Estimates, from a fitted model

ML-estimated bandgap [electron volts]:
CdCs<sub>2</sub>Se<sub>4</sub>Si = 2.83
ClCsLu<sub>2</sub>O<sub>5</sub>Se = 4.91
Cs<sub>0.7</sub>K<sub>0.3</sub>AuI<sub>4</sub>O<sub>12</sub> (P1) = 2.65
SiTe<sub>3</sub>Tl<sub>4</sub> = 0.64
La<sub>0.97</sub>AlY<sub>0.03</sub>O<sub>3</sub> = 5.78
Na<sub>0.52</sub>Ni<sub>0.48</sub>As = 0.44
Cd<sub>0.94</sub>Hg<sub>0.06</sub>Se = 1.48
Pb<sub>0.15</sub>Cd<sub>0.85</sub>I<sub>2</sub> = 2.91